Estimates for ideal, clean interfaces

Pnma NiSi(111) on Fd-3m Si(111) | ML-estimated r2SCAN+rVV10 (remark: this method failed a lab check: work of separation) | work of separation 3.06 J/m²
I-4 Zr3Te(110) on Pm-3m SrTl(110) | ML-estimated r2SCAN+rVV10 | work of separation 2.12 J/m²
AuSn(0001) on TiB2(0001) | ML-estimated r2SCAN+rVV10 | work of separation 3.82 J/m²
Pt(111) on Rb2PtC2(10-10) | ML-estimated r2SCAN+rVV10 (remark: this method failed a lab check: work of separation) | work of separation 0.83 J/m²